- Zn2HfSn (space group I4/mmm), (112) surface: an ML model of the study of adsorption in HSE06 (starting from r2SCAN's structures) chlorine adsorption energy calculated with the HSE06 hybrid functional -1.83 eV
- Ge9Si(10-14) slab (space group R3m, #160): an ML model of the study of adsorption in HSE06+D4 (starting from r2SCAN's structures) ΔE_ads of H (HSE06-D4) -0.54 eV
- Ti5Al2N3(0001) slab (space group R-3m, #166): ML-RPBE RPBE-calculated adsorption energy E_ads for OH -2.36 eV
- CaCoIn2 (space group Cmcm), (130) surface: an ML model of the study of adsorption in HSE06 (starting from r2SCAN+rVV10's structures) oxygen adsorption energy calculated with the HSE06 hybrid functional -0.96 eV
- Ti4Ni4RuRh3In4(110) slab (space group P-43m, #215): ML-RPBE adsorption energy of atomic nitrogen at the GGA-RPBE level -1.13 eV
- Ba2Pt4S2P (space group I-4m2), (114) surface: ML-RPBE adsorption energy of atomic hydrogen at the GGA-RPBE level -0.24 eV
- La2Rh2Sb(010) slab (space group Immm, #71): an ML model of the study of adsorption in HSE06 (starting from r2SCAN+rVV10's structures) CO adsorption energy (HSE06) -1.76 eV
- TiTa2Nb(110) slab (space group F-43m, #216): ML-DFT-r2SCAN r2SCAN-calculated sulfur adsorption energy ΔE_S -3.70 eV
- Ti3Fe8Al(0001) slab (space group P3m1, #156): ML-RPBE RPBE-calculated adsorption energy E_ads for CO -1.68 eV
- ZrTaB4(100) slab (space group Immm, #71): ML-DFT-r2SCAN DFT-r2SCAN CH3 adsorption energy -0.37 eV
- Ti3TaAl2(112) slab (space group P4/mmm, #123): ML-DFT-r2SCAN r2SCAN-calculated chlorine adsorption energy ΔE_Cl -2.82 eV
- Ni7RhGe8 (space group P-1), (110) surface: ML-DFT-r2SCAN r2SCAN-calculated hydrogen adsorption energy ΔE_H -0.24 eV